# ML estimates for materials that may not exist (not first-principles results)

Calculations on CdO5Zn4 (P-4m2) with ML-HSE06 yield an estimated band gap of 1.76 eV.
With ML-r²SCAN, we obtain for TiS (titanium(II) sulfide) (Pnma) a resistivity at 300 K of 64 μΩ cm.
With ML-r²SCAN, we obtain for Ni2O5S (C2/m) an electronic permittivity of 3.40.
With ML-RPBE, we obtain for the (110) surface plane of FeSi2 (iron disilicide) (I4/mcm) an adsorption energy of H by RPBE of -0.28 eV.